Estimates, from a fitted model

# ML-estimated band gap [electron volts]; ML-estimated enthalpy of formation [eV/atom]; ML-estimated thermal conductivity [W/(m K)]; ML-estimated shear modulus [GPa]; ML-estimated Debye temperature Θ_D [K]
Ni0.97Zn0.03O = 3.8 -1.26 20.2 90 592
GePbS2 = 1.3 -0.47 0.84 17.5 192
CaCd1.9Zn0.1P2 = 1.6 -0.70 3.11 37.4 314
Ba2.2Sn0.8O4 (space group Pbam) = 3.6 -2.74 1.92 44.8 329
Tm3PS4 = 1.8 -2.07 1.97 41.0 287
Nb6TiLa3NaO22 = 3.6 -3.15 1.47 53 422
Sn0.04In0.96Te (space group P-6m2) = 0.77 -0.39 0.90 15.5 159
MnBaSO = 2.3 -2.17 2.01 27.6 260
Nb2K0.5Tl2.5CuSe12 = 1.0 -0.53 0.67 12.6 167
Zn0.55Ga0.3P0.45S0.7 = 2.0 -0.74 3.29 36.3 332
Nd0.99La0.01ZnAsO = 1.8 -1.96 3.03 43.3 319
CaZn0.1Mg1.9N2 = 3.2 -1.00 6.6 75 644
AgAsPdS4 = 1.6 -0.23 1.25 11.5 187
InSb2S4F = 1.8 -0.72 0.92 17.0 215
BiTlAs3 = 0.44 -0.04 2.24 15.4 149
NH11CdC8.73Tb0.27O6Br2 = 3.4 -0.59 1.41 7.0 238
ZnSiB2O6 = 6.9 -2.64 6.3 89 724
Cd0.97Ca0.03O = 2.6 -1.38 5.6 47.3 340
Ce3AsS5Br2 = 2.3 -1.88 0.91 22.7 239
K10Na3LiSn9Te25 = 1.1 -0.68 0.450 8.0 132
Be3MgO4 = 9.2 -3.12 37.1 131 1064
K2Os0.9Re0.1C4N4Cl2 = 3.2 -0.40 1.69 7.8 193
ordered SnTe0.5S0.5 = 0.65 -0.39 0.81 16.4 182
Ta2CuSe2S4 = 0.78 -0.88 3.14 27.8 235